# Values estimated by a neural network (not first-principles results)

According to ML-r2SCAN+rVV10, Ce(111) on PtCoO2(01−12) (delafossite structure) (remark: this method failed a lab check) has a work of separation of 4.10 J/m².
According to ML-r2SCAN+rVV10, Na(110) on ThO2(110) (fluorite structure) (remark: this method failed a lab check) has a work of separation of 0.78 J/m².
At the ML-r2SCAN+rVV10 level, In (101) deposited on ThH2-type Pt2Si (100) (remark: this method failed a lab check) shows a work of separation of 2.18 J/m².
According to ML-r2SCAN+rVV10, Co (0001) deposited on MoSi-terminated A15-type Mo3Si (001) (remark: this method failed a lab check) has a work of separation of 4.10 J/m².
At the ML-r2SCAN+rVV10 level, Pd (111) deposited on Ti-terminated 211 MAX-type Ti2GaC (0001) (remark: this method failed a lab check) shows a work of separation of 5.65 J/m².
According to ML-r2SCAN+rVV10, Mo (110) deposited on fluorite-type CaF2 (110) (remark: this method failed a lab check) has a work of separation of 0.65 J/m².
At the ML-r2SCAN+rVV10 level, Ca (111) deposited on TiO2-terminated cubic perovskite-type SrTiO3 (001) (remark: this method failed a lab check) shows a work of separation of 2.39 J/m².
At the ML-r2SCAN+rVV10 level, TiN (001) deposited on B-terminated aluminium diboride-type MgB2 (10−14) (remark: this method failed a lab check) shows a work of separation of 1.52 J/m².
At the ML-r2SCAN+rVV10 level, CuAu (101) deposited on Ca-terminated orthorhombic perovskite-type CaTiO3 (010) (remark: this method failed a lab check) shows a work of separation of 0.89 J/m².
At the ML-r2SCAN+rVV10 level, Ba (110) deposited on Ti-terminated tetragonal perovskite-type PbTiO3 (100) (remark: this method failed a lab check) shows a work of separation of 1.92 J/m².
According to ML-r2SCAN+rVV10, K (110) deposited on TiSi2 (010) (C49 type) (remark: this method failed a lab check) has a work of separation of 0.94 J/m².
According to ML-r2SCAN+rVV10, Li (110) deposited on Mg-terminated cubic perovskite-type KMgF3 (001) (remark: this method failed a lab check) has a work of separation of 0.51 J/m².
At the ML-r2SCAN+rVV10 level, Cd (0001) deposited on Zr-terminated orthorhombic perovskite-type SrZrO3 (101) (remark: this method failed a lab check) shows a work of separation of 0.69 J/m².
At the ML-r2SCAN+rVV10 level, Al3Sc (111) deposited on HfO2 (−111) (baddeleyite type) (remark: this method failed a lab check) shows a work of separation of 1.22 J/m².
According to ML-r2SCAN+rVV10, Os (0001) deposited on fluorite-type CaF2 (111) (remark: this method failed a lab check) has a work of separation of 0.53 J/m².
At the ML-r2SCAN+rVV10 level, Cd (0001) deposited on BN (110) (zinc blende type) (remark: this method failed a lab check) shows a work of separation of 0.44 J/m².
At the ML-r2SCAN+rVV10 level, CuPd(110) on Ti-ended Ti2SC(0001) (211 MAX structure) (remark: this method failed a lab check) shows a work of separation of 4.65 J/m².
According to ML-r2SCAN+rVV10, Ba (110) deposited on orthorhombic perovskite-type CaSnO3 (001) (remark: this method failed a lab check) has a work of separation of 2.30 J/m².
At the ML-r2SCAN+rVV10 level, Cr(110) on MgGa2O4(001) (spinel structure) (remark: this method failed a lab check) shows a work of separation of 1.46 J/m².
At the ML-r2SCAN+rVV10 level, Hf (0001) deposited on S-terminated 211 MAX-type Ti2SC (0001) (remark: this method failed a lab check) shows a work of separation of 3.71 J/m².
According to ML-r2SCAN+rVV10, CuAu (101) deposited on X1 oxyorthosilicate-type La2SiO5 (−101) (remark: this method failed a lab check) has a work of separation of 0.87 J/m².
According to ML-r2SCAN+rVV10, Nb (110) deposited on fluorite-type PbF2 (111) (remark: this method failed a lab check) has a work of separation of 1.42 J/m².
At the ML-r2SCAN+rVV10 level, Ti (0001) deposited on rock salt-type CaO (001) (remark: this method failed a lab check) shows a work of separation of 1.36 J/m².
At the ML-r2SCAN+rVV10 level, Ba (110) deposited on MoSi-terminated W5Si3-type Mo5Si3 (110) (remark: this method failed a lab check) shows a work of separation of 2.06 J/m².